Machine-learning estimates, not calculations

Task: estimate the ML-predicted HSE06 result for B on C's site next to interstitial Be in C (space group Fd-3m).
Answer: E$_b$ (positive = bound) for neutral defects 4.84 eV

Q: What does surrogate HSE06 give for the C-Sb pair (CF–SbCa) in CaF$_2$ (space group Fm$\bar{3}$m)?
A: The E$_b$ (positive = bound) for C$_\text{F}$[3+] + Sb$_\text{Ca}$[+] -> (C$_\text{F}$-Sb$_\text{Ca}$)[4+] is 0.13 eV.

Q: What does ML-HSE06 give for interstitial F next to interstitial Na in monoclinic HfO2 (space group P21/c)?
A: The E$_b$ (positive = bound) for F$_\text{i}$[0] + Na$_\text{i}$[+] -> (F$_\text{i}$-Na$_\text{i}$)[+] is 0.45 eV.

Q: What does ML-HSE06 give for the Se-F pair (Se$_\text{O}$–F$_\text{i}$) in alpha-quartz SiO$_2$ (space group P3$_2$21)?
A: The E$_b$ (positive = bound) for Se$_\text{O}$[+] + F$_\text{i}$[+] -> (Se$_\text{O}$-F$_\text{i}$)[2+] is 2.69 eV.

Task: estimate the surrogate HSE06 result for the Lu-C pair (Lu$_\text{Al}$–C$_\text{i}$) in zinc-blende AlAs (space group F$\bar{4}$3m).
Answer: E$_b$ (positive = bound) for Lu$_\text{Al}$[0] + C$_\text{i}$[-] -> (Lu$_\text{Al}$-C$_\text{i}$)[-] 0.45 eV

Q: What does ML-estimated HSE06 give for the Be-C pair (BeIn–CP) in zinc-blende InP?
A: The E$_b$ (positive = bound) for Be$_\text{In}$[-] + C$_\text{P}$[-] + h⁺ -> (Be$_\text{In}$-C$_\text{P}$)[-] is -0.35 eV.

Task: estimate the surrogate HSE06 result for N on Ga's site next to Y on Ga's site in wurtzite GaN (space group P63mc).
Answer: E$_b$ (positive = bound) for N$_\text{Ga}$[-] + Y$_\text{Ga}$[0] -> (N$_\text{Ga}$-Y$_\text{Ga}$)[-] 0.89 eV

Q: What does surrogate HSE06 give for the P-Si pair (PO–SiY) in cubic Y$_2$O$_3$ (space group Ia$\bar{3}$) (remark: shallow levels aren't counted)?
A: The transition level (4+/2+) above E$_v$ is 2.4 eV.

Task: estimate the ML-HSE06 result for the P-Li pair (P$_\text{Ge}$–Li$_\text{i}$) in diamond-cubic Ge (space group Fd$\bar{3}$m).
Answer: E$_b$ (positive = bound) for P$_\text{Ge}$[+] + Li$_\text{i}$[+] + 2 e⁻ -> (P$_\text{Ge}$-Li$_\text{i}$)[0] 0.02 eV

Q: What does estimated HSE06 give for the As-Sr pair (AsHf–SrZr) in ordered Hf$_{0.5}$Zr$_{0.5}$O$_2$ (space group Pc) (chemically ordered alloy)?
A: The E$_b$ (positive = bound) for neutral defects is 3.21 eV.

Task: estimate the surrogate HSE06 result for the Be-Hf pair (BeTi–HfTi) in anatase TiO$_2$.
Answer: E$_b$ (positive = bound) for E$_F$ at the CBM 0.08 eV

Q: What does ML-predicted HSE06 give for the Cl-P pair (ClAs–PAs) in c-BAs (remark: shallow levels aren't counted)?
A: The donor level (+/0) below E$_c$ is 0.66 eV.

Task: estimate the ML-predicted HSE06 result for the Hf-Cl pair (Hf$_\text{Al}$–Cl$_\text{i}$) in theta-Al$_2$O$_3$.
Answer: E$_b$ (positive = bound) for E$_F$ at the CBM 0.74 eV

Task: estimate the estimated HSE06 result for interstitial Mn next to interstitial N in diamond cubic Si (space group Fd-3m).
Answer: E$_b$ (positive = bound) for Mn$_\text{i}$[+] + N$_\text{i}$[-] -> (Mn$_\text{i}$-N$_\text{i}$)[0] 2.37 eV

Q: What does ML-predicted HSE06 give for the Cl-Na pair (Cl$_\text{i}$–Na$_\text{i}$) in cubic GaSb?
A: The E$_b$ (positive = bound) for Cl$_\text{i}$[-] + Na$_\text{i}$[+] -> (Cl$_\text{i}$-Na$_\text{i}$)[0] is 0.47 eV.

Q: What does surrogate HSE06 give for the Cu-Re pair (CuW–ReW) in tungstenite (WS$_2$) (space group P6$_3$/mmc)?
A: The E$_b$ (positive = bound) for Cu$_\text{W}$[2-] + Re$_\text{W}$[0] -> (Cu$_\text{W}$-Re$_\text{W}$)[2-] is 1.2 eV.

Task: estimate the ML-estimated HSE06 result for the Ge-vacancy pair (GeMg–VMg) in periclase (MgO) (remark: shallow levels aren't counted).
Answer: double donor level (2+/+) above E$_v$ 0.09 eV

Task: estimate the surrogate HSE06 result for migration of the B interstitial in orthorhombic Si$_2$N$_2$O (charge state +1).
Answer: migration barrier 1.63 eV

Task: estimate the ML-estimated HSE06 result for the Na-Zr pair (NaSi–ZrSi) in beta-Si$_3$N$_4$ (space group P6$_3$/m) (remark: shallow levels aren't counted).
Answer: triple acceptor level (2-/3-) above E$_v$ 2.57 eV

Q: What does ML-predicted HSE06 give for Na on La's site next to interstitial Cu in hexagonal La2O3 (space group P-3m1)?
A: The E$_b$ (positive = bound) for Na$_\text{La}$[2-] + Cu$_\text{i}$[-] -> (Na$_\text{La}$-Cu$_\text{i}$)[3-] is 0.15 eV.

Q: What does surrogate HSE06 give for the As-Te pair (AsSi–TeSi) in 4H-SiC (space group P6$_3$mc) (remark: shallow levels aren't counted)?
A: The donor level (+/0) above E$_v$ is 3.08 eV.

Q: What does ML-estimated HSE06 give for the C-Ga pair (CGe–GaGe) in rutile GeO$_2$ (space group P4$_2$/mnm) (remark: shallow levels aren't counted)?
A: The donor level (+/0) above E$_v$ is 0.18 eV.

Q: What does ML-estimated r²SCAN give for migration of the Fe interstitial in tetragonal ZrO$_2$ (charge state +3)?
A: The migration barrier is 2.11 eV.

Task: estimate the surrogate HSE06 result for the Mg-S pair (MgGa–SO) in InGaZnO$_4$ (space group P2/m) (chemically ordered alloy).
Answer: E$_b$ (positive = bound) for Mg$_\text{Ga}$[+] + S$_\text{O}$[4+] -> (Mg$_\text{Ga}$-S$_\text{O}$)[5+] 2.89 eV

Q: What does ML-predicted r²SCAN give for Zr migration by the interstitial mechanism in YF3 (space group Pnma) (orthorhombic, charge +2)?
A: The migration barrier is 1.87 eV.

Q: What does ML-predicted HSE06 give for the Mg-Ti pair (MgAl–TiAl) in rhombohedral LaAlO$_3$ (remark: shallow levels aren't counted)?
A: The double donor level (2+/+) above E$_v$ is 0.11 eV.

Q: What does estimated HSE06 give for the C-H pair (C$_\text{i}$–H$_\text{i}$) in wurtzite AlN (space group P6$_3$mc)?
A: The E$_b$ (positive = bound) for neutral defects is 3.06 eV.

Q: What does ML-predicted r²SCAN give for migration of the K interstitial in zinc-blende BN (charge state +1)?
A: The migration barrier is 1.73 eV.

Task: estimate the ML-predicted HSE06 result for the Ca-La pair (CaSi–LaZr) in zircon-type ZrSiO$_4$.
Answer: E$_b$ (positive = bound) for Ca$_\text{Si}$[+] + La$_\text{Zr}$[0] -> (Ca$_\text{Si}$-La$_\text{Zr}$)[+] 0.77 eV

Q: What does ML-estimated HSE06 give for the N-Mn pair (N$_\text{O}$–Mn$_\text{i}$) in tetragonal SrTiO$_3$ (space group I4/mcm) (remark: shallow levels aren't counted)?
A: The acceptor level (0/-) below E$_c$ is 0.47 eV.

Q: What does surrogate r²SCAN give for migration of the Re interstitial in garnet Y$_3$Al$_5$O$_{12}$ (charge state 0)?
A: The migration barrier is 0.88 eV.